# Learned estimates of DFT results for real and hypothetical materials (not first-principles results)

TlPbNb₂O₅F₃ (P2₁/c), temperature: 300 / ML-r2SCAN / r2SCAN-BTE orientationally averaged lattice thermal conductivity at 300 K in the isotopically pure limit: 0.83 W/mK
Sr3AgSbO6 (R-3c), at 300 K / ML-r2SCAN / monoisotopic lattice thermal conductivity: 2.21 W/mK
BiMg2FeO6 (R3), temperature: 300 / ML-r2SCAN / r2SCAN-BTE orientationally averaged lattice thermal conductivity at 300 K in the isotopically pure limit: 9.0 W/mK
Cd3(AsO4)2 (P21/c), at 300 K / ML-r2SCAN+U / monoisotopic lattice thermal conductivity: 0.93 W/mK
InBO₂ (P3̄m1), at 300 K / ML-r2SCAN / monoisotopic lattice thermal conductivity: 4.2 W/mK
LiCuHgSiSe4 (I-4) / ML-r2SCAN / r2SCAN-BTE orientationally averaged lattice thermal conductivity at 300 K in the isotopically pure limit: 1.30 W/mK
BaAlSi₄O₃N₅ (Cmc2₁), at 300 K / ML-r2SCAN / monoisotopic lattice thermal conductivity: 3.7 W/mK
Cs₂MgGeSe₄ (I4̄2m), at 300 K / ML-r2SCAN / monoisotopic lattice thermal conductivity: 1.32 W/mK
CaCdZnSb₂ (P3m1), temperature: 300 / ML-r2SCAN / r2SCAN-BTE orientationally averaged lattice thermal conductivity at 300 K in the isotopically pure limit: 1.48 W/mK
LaErO₂(O₂) (P4/m), temperature: 300 / ML-r2SCAN / r2SCAN-BTE orientationally averaged lattice thermal conductivity at 300 K in the isotopically pure limit: 7.6 W/mK
Sc₂GeO₅ (Cmcm), at 300 K / ML-r2SCAN / monoisotopic lattice thermal conductivity: 8.9 W/mK
NaCa₄Mg₂ScS₈ (C2/m), temperature: 300 / ML-r2SCAN+rVV10 / r2SCAN-BTE orientationally averaged lattice thermal conductivity at 300 K in the isotopically pure limit: 5.6 W/mK
BiErO₃ (Pcca) / ML-r2SCAN / r2SCAN-BTE orientationally averaged lattice thermal conductivity at 300 K in the isotopically pure limit: 3.5 W/mK
Cu₂GeS₅O₁₄ (P6₃/mmc), at 300 K / ML-r2SCAN+rVV10 / monoisotopic lattice thermal conductivity: 1.35 W/mK
Ba₂In₃Ti₃NbO₁₅ (R3m) / ML-r2SCAN / r2SCAN-BTE orientationally averaged lattice thermal conductivity at 300 K in the isotopically pure limit: 2.19 W/mK
Sr₉Hf₃Nb₄O₂₅ (P3̄m1) / ML-r2SCAN / r2SCAN-BTE orientationally averaged lattice thermal conductivity at 300 K in the isotopically pure limit: 2.22 W/mK
Ca₂Sc₂O₅ (Ima2), at 300 K / ML-r2SCAN / monoisotopic lattice thermal conductivity: 3.8 W/mK
Mn₂VO₃(AsO₄) (Pc), at 300 K / ML-r2SCAN+U / monoisotopic lattice thermal conductivity: 2.53 W/mK
Sc₄MnZn₂MoO₁₂ (Fdd2), at 300 K / ML-r2SCAN+U / monoisotopic lattice thermal conductivity: 3.6 W/mK
Y₆SnSi₂S₁₄ (P1), at 300 K / ML-r2SCAN / monoisotopic lattice thermal conductivity: 1.11 W/mK
Hf₂Th₂Be₃Te₂N₆ (Amm2), at 300 K / ML-r2SCAN / monoisotopic lattice thermal conductivity: 10.8 W/mK
BaZn(SeO₃)₂ (C2/c), at 300 K / ML-r2SCAN+U / monoisotopic lattice thermal conductivity: 1.00 W/mK
Ba₂CrN₃ (P1̄), at 300 K / ML-r2SCAN / monoisotopic lattice thermal conductivity: 3.4 W/mK
IrSiTe (P2₁/c), temperature: 300 / ML-r2SCAN / r2SCAN-BTE orientationally averaged lattice thermal conductivity at 300 K in the isotopically pure limit: 27.5 W/mK